Estimated by a model fitted to DFT

D03 triiron silicide (100) on top of cubic cesium chloride (100) by surrogate r2SCAN+rVV10 (remark: this method failed a lab check: work of separation) -> W_sep 0.65 J/m^2
Sn-terminated titanium tin carbide (0001) (211 MAX type)/cobalt aluminide (110) interface by surrogate r2SCAN+rVV10 (remark: this method has passed no lab check, and failed one on pairs that react) -> W_sep 2.68 J/m^2
Td-WTe2 (001) on top of rhombohedral nickel bromide (0001) by surrogate r2SCAN+rVV10 (remark: this method failed a lab check: work of separation) -> W_sep 0.27 J/m^2
Pm-3m HoTl(100) on I-42m Cu2WS4(001) by surrogate r2SCAN+rVV10 (remark: this method failed a lab check: work of separation) -> W_sep 2.17 J/m^2
tetragonal niobium arsenide (001) on top of tetragonal pentaniobium trisilicide (110) by surrogate r2SCAN+rVV10 -> W_sep 5.13 J/m^2
I4/mmm TiGa3(001) on Pm-3m YZn(100) by surrogate r2SCAN+rVV10 -> W_sep 2.75 J/m^2
hexagonal PtSn (10-10) on top of B2 VTc (111) by surrogate r2SCAN+rVV10 -> W_sep 3.09 J/m^2
niobium monoboride (010) (CrB type)/zirconium (0001) interface by surrogate r2SCAN+rVV10 (remark: this method has passed no lab check, and failed one on pairs that react) -> W_sep 4.38 J/m^2
body-centered tetragonal indium (101) on top of tetragonal tetrapalladium sulfide (100) by surrogate r2SCAN+rVV10 -> W_sep 2.93 J/m^2
cubic lanthanum (111) on top of hexagonal zinc oxide (10-10) by surrogate r2SCAN+rVV10 (remark: this method failed a lab check: work of separation) -> W_sep 2.34 J/m^2
A15 Nb3Te (110) on top of orthorhombic antiperovskite Ba3GeO (010) by surrogate r2SCAN+rVV10 (remark: this method failed a lab check: work of separation) -> W_sep 1.59 J/m^2
tetragonal NbPd3 (001) on top of cubic indium phosphide (100) by surrogate r2SCAN+rVV10 (remark: this method failed a lab check: work of separation) -> W_sep 3.27 J/m^2
cubic LuRh2 (111) on top of D03 LaMg3 (111) by surrogate r2SCAN+rVV10 -> W_sep 3.96 J/m^2
monoclinic Nb6C5 (021) on top of CsCl-type PrHg (111) by surrogate r2SCAN+rVV10 -> W_sep 2.75 J/m^2
B-terminated rhenium diboride (0001) (rhenium diboride type)/AgMg (110) interface by surrogate r2SCAN+rVV10 (remark: this method has passed no lab check, and failed one on pairs that react) -> W_sep 1.8 J/m^2
hexagonal molybdenum mononitride (10-10) on top of cubic TmMg (100) by surrogate r2SCAN+rVV10 -> W_sep 3.64 J/m^2
orthorhombic titanium digermanide (001) on top of hexagonal zinc oxide (0001)B by surrogate r2SCAN+rVV10 (remark: this method failed a lab check: work of separation) -> W_sep 1.87 J/m^2
C15 LuIr2 (100) on top of bcc potassium (110) by surrogate r2SCAN+rVV10 -> W_sep 1.45 J/m^2
L12 VRh3 (100) on top of hexagonal lead iodide (0001) by surrogate r2SCAN+rVV10 (remark: this method failed a lab check: work of separation) -> W_sep 1.36 J/m^2
rhombohedral bismuth (01-12) on top of hexagonal tungsten carbide (11-20) by surrogate r2SCAN+rVV10 -> W_sep 2.28 J/m^2
P4/mbm Nb3B2(111) on Pnma Cr3C2(101) by surrogate r2SCAN+rVV10 -> W_sep 5.12 J/m^2
cubic rhodium silicide (110) on top of tetragonal zirconia (101) by surrogate r2SCAN+rVV10 (remark: this method failed a lab check: work of separation) -> W_sep 1.22 J/m^2
cubic iron (110) on top of cubic zinc sulfide (100) by surrogate r2SCAN+rVV10 (remark: this method failed a lab check: work of separation) -> W_sep 2.08 J/m^2
Cmcm Zr3AlN(001) on Cmcm YSi(001) by surrogate r2SCAN+rVV10 -> W_sep 2.13 J/m^2
A15 trichromium silicide (110) on top of antifluorite potassium sulfide (110) by surrogate r2SCAN+rVV10 (remark: this method failed a lab check: work of separation) -> W_sep 1.24 J/m^2
tantalum nitride (10−11) (ε-TaN structure)/calcium (111) interface by surrogate r2SCAN+rVV10 (remark: this method has passed no lab check, and failed one on pairs that react) -> W_sep 2.28 J/m^2
orthorhombic yttrium monosilicide (010) on top of orthorhombic iron carbide (010) by surrogate r2SCAN+rVV10 -> W_sep 2.51 J/m^2
Pm-3n Nb3Sn(110) on P63/mmc Co(10-10) by surrogate r2SCAN+rVV10 -> W_sep 4.19 J/m^2
divanadium carbide (110) (ζ-Fe2N type)/tantalum (110) interface by surrogate r2SCAN+rVV10 (remark: this method has passed no lab check, and failed one on pairs that react) -> W_sep 4.71 J/m^2
CsCl-type TbZn (110) on top of tetragonal niobium arsenide (101) by surrogate r2SCAN+rVV10 -> W_sep 2.73 J/m^2
loellingite iron diarsenide (101) on top of cubic zirconium oxysulfide (100) by surrogate r2SCAN+rVV10 -> W_sep 1.63 J/m^2
monoclinic tantalum diarsenide (20-1) on top of tetragonal CoPt (001) by surrogate r2SCAN+rVV10 -> W_sep 3.32 J/m^2